# Machine-learning estimates (not first-principles results)

1. (001) MgMn2Pd9 surface (P4/mmm): ML-r2SCAN adsorption energy of Cl by r2SCAN -1.4 eV
2. (010) Pt9InSb2 surface (P212121): ML-r2SCAN adsorption energy of H by r2SCAN -0.7 eV